Estimates for ideal, clean interfaces

estimated r2SCAN+rVV10 predicts that molybdenum disulfide (0001) [R3m]/beryllium silicon nitride (100) [Pna2$_1$] has a work of separation (WoS) of 0.44 J m⁻².
estimated r2SCAN+rVV10 predicts that TiAlN$_2$(001) [P4/mmm] [rock salt (100)]/calcium bromide (100) [Pnnm] (remark: this method failed a lab check: work of separation) has a work of separation (WoS) of 0.46 J m⁻².
estimated r2SCAN+rVV10 predicts that SrPd$_5$(10-10) [P6/mmm]/Mo$_5$Ge$_3$(101) [I4/mcm] has a work of separation (WoS) of 3.7 J m⁻².
estimated r2SCAN+rVV10 predicts that indium bismuthide (102) [P4/nmm]/Nb$_3$Te$_4$(10-10) [P6$_3$/m] has a work of separation (WoS) of 0.94 J m⁻².
estimated r2SCAN+rVV10 predicts that an iridium(111) coating on Ta-terminated tantalum nitride (10−12) (tungsten carbide structure) (remark: this method has passed no lab check, and failed one on pairs that react) has an interfacial cleavage energy of 5.48 J m⁻².
estimated r2SCAN+rVV10 predicts that Hf$_5$Te$_4$(100) [I4/m]/cadmium selenide (110) [F-43m] (remark: this method failed a lab check: work of separation) has a work of separation (WoS) of 0.38 J m⁻².
estimated r2SCAN+rVV10 predicts that P4/mmm FePt(001) on Pm-3n V3Sb(110) has a work of separation (WoS) of 6.24 J m⁻².
estimated r2SCAN+rVV10 predicts that an iridium(111) coating on magnesium silicon nitride (100) (β-NaFeO2 structure) (remark: this method failed its lab check) has an interfacial cleavage energy of 2.51 J m⁻².
estimated r2SCAN+rVV10 gives scandium antimonide (100) [Fm-3m]/copper indium oxide (01-12) [R-3m] (remark: this method failed a lab check: work of separation) a work of separation (WoS) of 1.04 J m⁻².
estimated r2SCAN+rVV10 predicts that a sodium(110) coating on La-terminated lanthanum oxyorthosilicate (010) (X1 oxyorthosilicate structure) (remark: this method failed a lab check: a work of adhesion's change between two substrates) has an interfacial cleavage energy of 0.49 J m⁻².
estimated r2SCAN+rVV10 gives molybdenum phosphide (10-11) [P-6m2]/gallium(100) [Cmce] a work of separation (WoS) of 2.45 J m⁻².
estimated r2SCAN+rVV10 gives rhodium monotelluride (10-10) [P6$_3$/mmc]/yttrium disilicide (10-10) [P6/mmm] a work of separation (WoS) of 1.63 J m⁻².
estimated r2SCAN+rVV10 predicts that Fm-3m Al(111) on P4/mmm TiAl(110) has a work of separation (WoS) of 2.67 J m⁻².
estimated r2SCAN+rVV10 predicts that ruthenium dioxide (101) [P4$_2$/mnm]/copper tungsten sulfide (001) [I-42m] (remark: this method failed a lab check: work of separation) has a work of separation (WoS) of 0.34 J m⁻².
estimated r2SCAN+rVV10 gives BaNbO$_3$(111) [Pm-3m]/nickel arsenide (10-10) [P6$_3$/mmc] a work of separation (WoS) of 2.45 J m⁻².
estimated r2SCAN+rVV10 gives Pbam Ru5Si3(010) on I41/amd Sn(110) a work of separation (WoS) of 2.86 J m⁻².
estimated r2SCAN+rVV10 predicts that R-3m Ca2AsI(0001) on P21/c La2SiO5(100) has a work of separation (WoS) of 0.25 J m⁻².
estimated r2SCAN+rVV10 predicts that LaRu$_2$(111) [Fd-3m]/magnesium metavanadate (001) [C2/m] (remark: this method failed a lab check: work of separation) has a work of separation (WoS) of 2.33 J m⁻².
estimated r2SCAN+rVV10 predicts that PrCd(110) [Pm-3m]/tantalum nitride (10-10) [P-6m2] has a work of separation (WoS) of 2.22 J m⁻².
estimated r2SCAN+rVV10 gives chromium tetraboride (100) [Pnnm]/zinc indium selenide (100) [I-4] (remark: this method failed a lab check: work of separation) a work of separation (WoS) of 1.91 J m⁻².
estimated r2SCAN+rVV10 predicts that Y$_3$Ge$_5$(010) [Fdd2]/silver(110) [Fm-3m] has a work of separation (WoS) of 1.69 J m⁻².
estimated r2SCAN+rVV10 gives aluminum(100) [Fm-3m]/CuAl(001) [C2/m] a work of separation (WoS) of 3.1 J m⁻².
estimated r2SCAN+rVV10 predicts that indium bismuthide (001) [P4/nmm]/Ta$_4$N$_5$(100) [I4/m] has a work of separation (WoS) of 1.31 J m⁻².
estimated r2SCAN+rVV10 gives copper germanide (001) [Pmmn]/niobium nitride (10-10) [P-6m2] a work of separation (WoS) of 1.46 J m⁻².